Estimated by a model fitted to DFT

1. P63/mcm Hf5Ge3(10-10) on R-3m RbSmO2(10-14): ML-r2SCAN+rVV10 (remark: this method failed a lab check: work of separation) separation work 1.55 J m⁻²
2. P42/mmc PtS(101) on Pc Ag2ZnSiO4(010): ML-r2SCAN+rVV10 separation work 1.25 J m⁻²
3. film of Y5Si3(10-10) on MoB2(10-11): ML-r2SCAN+rVV10 separation work 4.02 J m⁻²
4. P-6m2 ZrTe(10-10) on Cmc21 Cs2S3(010): ML-r2SCAN+rVV10 (remark: this method failed a lab check: work of separation) separation work 0.29 J m⁻²
5. Fd-3m ZnFe2O4(100) on Pnnm FeSe2(101): ML-r2SCAN+rVV10 separation work 1.64 J m⁻²
6. film of Sc2Se3(001) on Cu3VS4(110): ML-r2SCAN+rVV10 separation work 0.92 J m⁻²
7. film of Ag5SbS4(010) on SiO2(100) [P4_32_12]: ML-r2SCAN+rVV10 separation work 1.97 J m⁻²
8. Pmmn RuB2(110) on Fm-3m RbF(100): ML-r2SCAN+rVV10 (remark: this method failed a lab check: work of separation) separation work 0.69 J m⁻²
9. film of NiSi2(111) on Zn(0001): ML-r2SCAN+rVV10 separation work 1.5 J m⁻²
10. Fd-3m HfMo2(100) on Fm-3m Ir(110): ML-r2SCAN+rVV10 separation work 6.48 J m⁻²
11. Fm-3m Th(111) on Cmcm TiSi2(021): ML-r2SCAN+rVV10 separation work 2.85 J m⁻²
12. Pbam Y4C5(100) on Pmmn CuTe(001): ML-r2SCAN+rVV10 separation work 1.18 J m⁻²
13. film of Ag(100) on Cu2ZnSiTe4(001): ML-r2SCAN+rVV10 (remark: this method failed a lab check: work of separation) separation work 1.04 J m⁻²
14. film of TaRu(110) on VTc(100): ML-r2SCAN+rVV10 separation work 5.57 J m⁻²
15. film of Ir(111) on Nb4N5(001): ML-r2SCAN+rVV10 separation work 2.97 J m⁻²
16. film of CuSe2(101) on CaCl2(010): ML-r2SCAN+rVV10 (remark: this method failed a lab check: work of separation) separation work 0.26 J m⁻²
17. film of W5Si3(101) on TeO3(01-12): ML-r2SCAN+rVV10 (remark: this method failed a lab check: work of separation) separation work 5.93 J m⁻²
18. P-6m2 NbN(10-10) on P4/mmm TiAl(001): ML-r2SCAN+rVV10 separation work 5.62 J m⁻²
19. Aem2 Ta3S2(010) on Fd-3m LaMg2(110): ML-r2SCAN+rVV10 separation work 1.58 J m⁻²
20. film of Cu3Au(100) on ZnTe(100): ML-r2SCAN+rVV10 (remark: this method failed a lab check: work of separation) separation work 1.45 J m⁻²
21. Immm Li2PdO2(011) on R-3m RbTmO2(0001): ML-r2SCAN+rVV10 separation work 0.39 J m⁻²
22. film of CoS2(100) on Bi2GeO5(110): ML-r2SCAN+rVV10 (remark: this method failed a lab check: work of separation) separation work 0.45 J m⁻²
23. P63/mcm Y5Si3(0001) on R-3c Fe2O3(0001): ML-r2SCAN+rVV10 (remark: this method failed a lab check: work of separation) separation work 3.46 J m⁻²
24. film of BaAgSb(10-10) on RbAlF4(001): ML-r2SCAN+rVV10 separation work 0.38 J m⁻²
25. film of V2GaC(0001) on ScNi2(111): ML-r2SCAN+rVV10 separation work 5.52 J m⁻²
26. F-43m ZnTe(111)B on Fm-3m Mg2Ge(111): ML-r2SCAN+rVV10 separation work 1 J m⁻²
27. CuZn(110)/YAlO3(001) stack: ML-r2SCAN+rVV10 (remark: this method failed a lab check: a work of adhesion's change between two substrates) ideal work of separation (W_sep) 1.22 J m⁻²
28. film of ScPd3(110) on VIr3(110): ML-r2SCAN+rVV10 separation work 5.6 J m⁻²
29. film of BaSnF6(11-20) on Ba3W2O9(11-20): ML-r2SCAN+rVV10 separation work 0.36 J m⁻²
30. Pnma LaScO3(001) on Pa-3 PtP2(110): ML-r2SCAN+rVV10 separation work 1.48 J m⁻²
31. film of SrMnO3(100) on Zr3GeO8(001): ML-r2SCAN+rVV10 separation work 1.76 J m⁻²
32. film of TiIr3(111) on Hf2N2S(0001): ML-r2SCAN+rVV10 (remark: this method failed a lab check: work of separation) separation work 2.67 J m⁻²